ML-DFT-r2SCAN gives TaPt3 on Cd2SeTe(001) an interface energy E_int of 1.18 J m-2.